YOF in Pmmn by ML-rev-vdW-DF2 → predicted band gap 4.8 eV
AgPtBi in F-43m by ML-DFT-r2SCAN → predicted band gap 0.0 eV
CsAg3Ge2O6 in P6_322 by ML-DFT-r2SCAN → predicted band gap 1.0 eV
Si2Se in Cmcm by ML-r2SCANh → predicted band gap 0.6 eV